Estimated by a model fitted to DFT

Compound & Theory & Remark & Work of separation [J/m^2] \\
\hline
Hf(10-11) (P63/mmc)/Nb(110) (Im-3m) junction & surrogate r2SCAN+rVV10 & - & 3.95 \\
YPtSb(110) (F-43m)/Li2Te(110) (Fm-3m) junction & surrogate r2SCAN+rVV10 & - & 1.03 \\
MoSi2(001) (I4/mmm)/Ni3S2(10-11) (R32) junction & surrogate r2SCAN+rVV10 & - & 2.09 \\
NiSb(10-11) (P63/mmc)/AlInAs2(100) (P-4m2) [zincblende (110)] junction & surrogate r2SCAN+rVV10 & this method failed a lab check: work of separation & 1.47 \\
I4/mcm Hf2Si(211) on P63/mmc Hf(10-10) & surrogate r2SCAN+rVV10 & - & 3.74 \\
NiAs(10-10) (P63/mmc)/HfSi(210) (Pnma) junction & surrogate r2SCAN+rVV10 & - & 1.9 \\
YMg(110) (Pm-3m)/Pt2Ge(10-10) (P-62m) junction & surrogate r2SCAN+rVV10 & - & 3.87 \\
NbIr3(100) (Pm-3m)/CdF2(111) (Fm-3m) junction & surrogate r2SCAN+rVV10 & this method failed a lab check: work of separation & 1.68 \\
R-3c Ga2O3(10-11) on Pnma Sr2Si(100) & surrogate r2SCAN+rVV10 & - & 2.32 \\
TiSi2(111) (Fddd)/PtSn2(110) (Fm-3m) junction & surrogate r2SCAN+rVV10 & - & 1.49 \\
Fe(110) (Im-3m)/Bi2TeO5(100) (Aem2) junction & surrogate r2SCAN+rVV10 & this method failed a lab check: work of separation & 2.07 \\
R-3c Ga2O3(01-12) on I-42m NiSi3P4(100) & surrogate r2SCAN+rVV10 & - & 1.11 \\
Sc5Ge3(0001) (P63/mcm)/Li2CeP2(0001) (P-3m1) junction & surrogate r2SCAN+rVV10 & this method failed a lab check: work of separation & 1.47 \\
TaMoN(001) (P4/nmm)/SnO2(100) (P42/mnm) junction & surrogate r2SCAN+rVV10 & this method failed a lab check: work of separation & 2.17 \\
ZrB2(10-11) (P6/mmm)/AuSn4(001) (Ccce) junction & surrogate r2SCAN+rVV10 & - & 1.64 \\
Zr5Si3(10-10) (P63/mcm)/ScGe2(021) (Cmcm) junction & surrogate r2SCAN+rVV10 & - & 3.22 \\
NiSi(011) (Pnma)/ZrRu(111) (Pm-3m) junction & surrogate r2SCAN+rVV10 & - & 4.67 \\
MoB(001) (I41/amd)/Au(110) (Fm-3m) junction & surrogate r2SCAN+rVV10 & - & 2.58 \\
PtCoO2(0001) (R-3m)/ScAs(100) (Fm-3m) junction & surrogate r2SCAN+rVV10 & - & 4.05 \\
AlAs(110) (F-43m)/LiC(101) (Immm) junction & surrogate r2SCAN+rVV10 & - & 0.33 \\
PtSb(10-10) (P63/mmc)/AuSn(0001) (P63/mmc) junction & surrogate r2SCAN+rVV10 & - & 1.52 \\
Cr5B3(101) (I4/mcm)/BaMoO3(110) (Pm-3m) junction & surrogate r2SCAN+rVV10 & - & 2.97 \\
Na2Te(110) (Fm-3m)/GeO2(10-11) (P3121) junction & surrogate r2SCAN+rVV10 & - & 1.31 \\
Fm-3m La(100) on Pm-3m MgAg(110) & surrogate r2SCAN+rVV10 & - & 1.76 \\